These calculated values have been blurred a little, so none is exact

{"compound": "4H-SiC", "space_group": "P63mc", "system": "Si_C substitution beside a C atom occupying a Si site", "method": "approximate HSE06", "binding energy associated with C_Si(0) + Si_C(0) → C_Si–Si_C(0) [eV]": 2.03}
{"compound": "monoclinic HfO2", "space_group": "P21/c", "system": "nearest-neighbor pair of a Lu_Hf substitution and a F atom occupying an O site", "method": "approximate HSE06", "stabilization energy of the pair in F_O(+1) + Lu_Hf(-1) → F_O–Lu_Hf(0) [eV]": 0.7}
{"compound": "HfZrO4", "space_group": "Pc", "system": "first-neighbour pair formed by substitutional W on the Hf site and substitutional Al on the Zr site, an ordered alloy", "method": "approximate HSE06", "neutral complex dissociation energy [eV]": 2.63}
{"compound": "α-quartz SiO2", "system": "As_Si-V_Si pair", "method": "approximate HSE06", "remark": "As_Si–v_Si(+1) may not be converged", "binding energy of the +1 complex [eV]": 1}